Machine-learning estimates, not calculations

1. 3C-SiC, pair made of a Pt atom occupying a Si lattice site and a Si monovacancy (PtSi–VSi): estimated HSE06 Eb for Pt_Si′ + V_Si′ → (Pt_Si-V_Si)′′ (positive if bound) 0.61 eV
2. alpha-Al₂O₃ (R3̄c), pair made of a Be atom occupying an Al lattice site and a Li interstitial (Be_Al–Liᵢ): ML-predicted HSE06 Eb for neutral defects (positive if bound) 7.91 eV
3. diamond cubic Si (Fd-3m), Al on Si's site next to Pd on Si's site: ML-HSE06 Eb for EF at the CBM (positive if bound) 0.29 eV
4. zincblende SiGe, pair made of a B atom occupying a Ge lattice site and a Li atom occupying a Si lattice site (BGe–LiSi), compositionally ordered alloy: ML-estimated HSE06 Eb for neutral defects (positive if bound) 0.57 eV